Machine-learned estimates follow: all values approximate what the named method would give, and none is a calculation or measurement. Some random noise has been added.

For reference, the ML-estimated HSE06 association energy (energy released on pairing, with all species neutral) for the nearest-neighbour configuration of the O vacancy and Re at a site normally held by La in hexagonal La2O3 is 1.4 eV.
Turning to the nearest-neighbour configuration of a single Au atom replacing Ge and an interstitial H atom in quartz-type GeO2, the ML-estimated HSE06 neutral binding energy (referenced to the two isolated neutral defects, positive if pairing is favoured) amounts to 4.2 eV.
The ML-estimated HSE06 complex binding energy (sum of the two neutral formation energies minus that of the neutral pair) for the nearest-neighbour configuration of Pd on the Si sublattice and Pd occupying one Si site in SiGe (F-43m) is about 0.6 eV.
With exchange and correlation described by ML-estimated HSE06, the defect binding energy (pair and separate parts all uncharged, positive means bound) for an adsorbed N atom adjacent to one Ag atom adsorbed on the sheet in monolayer MoTe2 is 1.9 eV.
According to ML-estimated r2SCAN, the interfacial segregation energy (energy at the preferred interface site, taking the semiconductor interior as zero) for a single In atom replacing Si at the Si(110) face beneath a layer of TiAl2 (remark: an idealized interface) equals -1.3 eV.
As for S at an interstitial site at the plane of contact between NiGe (MnP type) and Ge(001) (remark: an idealized interface), the best-site segregation energy (interface minus semiconductor interior) with ML-estimated r2SCAN comes out at about -1.02 eV.
In this work, the pair binding energy for one H atom in an interstitial position immediately neighbouring a single S atom replacing Si in SiGe (F-43m) (remark: all defects neutral) at the ML-estimated HSE06 level is about 2.0 eV.
The ML-estimated r2SCAN result for the work of adhesion (energy per area to part the interface into relaxed surfaces, leaving the impurity where the energy is lower) of the Rh(001)/rutile-type SnO2(110) boundary decorated with 5.8e14 Mg atoms per square centimetre (remark: not checked against measurements) is 1.8 J/m2.
According to ML-estimated r2SCAN, the work of separation after relaxation for Al(001) on B-ended aluminium diboride-type AlB2(0001) with F at a coverage of 0.73 ML where the two meet (remark: not checked against measurements) equals 1.8 J/m².
Method: ML-estimated r2SCAN+rVV10; property: work of separation (relaxed separated slabs minus the joined interface, per unit area, with the impurity on its preferred side); structure: SrO-ended cubic perovskite-type SrTiO3(001) covered first with 9.2 atoms/nm² of B and then with Ni(001) (remark: this method failed a lab check: a work of adhesion's change between two substrates); value: 2.51 J/m².
As for the Sn(100)/C-ended tungsten carbide-type WC(0001) junction incorporating H at an areal density of 9.1 nm^-2 (remark: not checked against measurements), the impurity-modified work of separation with ML-estimated r2SCAN comes out at about 0.69 J/m2.
The ML-estimated r2SCAN value of the bulk-to-interface transfer energy (dopant energy at the best interface site minus that in the semiconductor) for an interface between Cr3Si (A15) and SiGe(001) containing one Pd atom in an interstitial position (remark: an idealized interface) is about -1.80 eV.
The ML-estimated r2SCAN+rVV10 result for the work of adhesion (energy per area to part the interface into relaxed surfaces, leaving the impurity where the energy is lower) of an overlayer of Ag(111) on Ti-ended Mn5Si3-type Ti5Si3(0001) with 4.2e14 atoms/cm² of Cl at the buried interface (remark: this method has passed no lab check, and failed one on pairs that react) is about 0.7 J/m2.
Evaluating the separation energy per unit area (after relaxation, impurity kept on the side that minimizes the energy) for Au(111) deposited over 5.4e14 atoms/cm² of Cl on C40-type TaSi2(10-11) (remark: not checked against measurements) with ML-estimated r2SCAN gives 0.1 J/m².
